None of the values below was calculated or measured; each is a machine-learned estimate of what the named method would yield. Some random noise has been added.

With the estimated HSE06 functional, the pair dissociation energy (energy needed to split the neutral pair into isolated neutral defects) for GaSb containing one H atom in an interstitial position and the Zn interstitial as nearest neighbours works out to 1.21 eV.
Modelling an extra Zn atom between lattice sites with F on the Ge sublattice as its nearest neighbour in SiGe, ordered as zinc blende (the real alloy is random) with estimated HSE06, one finds that the binding energy (separated minus paired, all defects neutral) is 3.4 eV.
The estimated r2SCAN+rVV10 prediction for the relaxed interfacial work of separation of the Na(110)/TaN(001) (rock salt structure) boundary decorated with Mg at an areal density of 4.3 nm^-2 (remark: this method has passed no lab check, and failed one on pairs that react) is 1.1 J/m².
Estimated binding energy (cost of moving the two defects far apart, all species neutral) for a single Cl atom replacing Si immediately neighbouring one Zr atom in an interstitial position in silicon (estimated HSE06): about 2.5 eV.
Estimated pair binding strength (energy by which the neutral pair lies below its separate neutral constituents) for a single Ni atom replacing Zn paired with an extra N atom between lattice sites at nearest-neighbour distance in zinc-blende ZnTe (estimated HSE06): 2.51 eV.
The estimated r2SCAN functional places the interfacial work of separation for Tl(0001)/ZrC(001) (rock salt structure) with O at a coverage of 1 ML between film and substrate (remark: not checked against measurements) at 0.42 J/m2.
Note on Ag at a site normally held by Cu next to the O interstitial in cuprite Cu2O (remark: all defects neutral): binding energy with estimated HSE06 is -0.3 eV.
With the estimated HSE06 functional, the interstitial trapping energy for a single Mg3V defect in Ge after capturing one Ta atom in an interstitial position (remark: all defects neutral) works out to 2.80 eV.
Using estimated r2SCAN, we find that the relaxed film-substrate work of separation for the Zr(0001)/TiSi(110) (FeB structure) boundary decorated with an amount of Zr equivalent to 0.47 ML (remark: not checked against measurements) is 3.28 J/m².
This section concerns an extra Cu atom between lattice sites at the Si(110) face beneath a layer of Sr5Ge3 (remark: an idealized interface), whose segregation energy (dopant energy at the best interface site minus that inside the semiconductor) in estimated r2SCAN is -1.56 eV.
The table lists the estimated HSE06 binding energy (neutral pair relative to its separate neutral parts, positive if bound) for the 1NN complex of an interstitial Ag atom with N occupying one O site in bixbyite Sc2O3 as 4.2 eV.
The estimated HSE06 value of the binding energy (neutral pair relative to its separate neutral parts, positive if bound) for Cl substituting for O adjacent to an interstitial vanadium atom in orthorhombic Si2N2O is 0.4 eV.
The table lists the estimated r2SCAN+rVV10 separation energy per unit area (after relaxation, impurity kept on the side that minimizes the energy) for an interface holding 8.1e14 atoms/cm² of Cl between K(110) and Si-ended X1 oxyorthosilicate-type La2SiO5(010) (remark: this method failed a lab check: a work of adhesion's change between two substrates) as 0.5 J/m2.
Evaluating the pair binding energy (neutral charge states, negative if unbound) for Ti at an interstitial site in the first coordination shell of one Au atom in an interstitial position in wurtzite AlN with estimated HSE06 gives about 2.0 eV.
Entry for interstitial Al in the interfacial region of Ni3Ge (Cu3Au type)/Si(110) (remark: an idealized interface): estimated r2SCAN segregation energy (dopant energy at the best interface site minus that inside the semiconductor) = -2.6 eV.
